A fitted model's guesses.

- (1 0 0) CuNb2O6 surface (space group P4_2/mnm): ML-r2SCAN+U ionization potential (IP) 7.53 eV